Surrogate-model predictions

{"formula": "Fm-3m Co2MnSi(110) on Pm-3m CoGa(110)", "xc": "surrogate r2SCAN+rVV10", "work of separation [J m-2]": 4.4}
{"formula": "α-Al (110)/orthorhombic LaAsTe (001) interface", "xc": "surrogate r2SCAN+rVV10", "remark": "this method failed a lab check: work of separation", "work of separation [J m-2]": 1}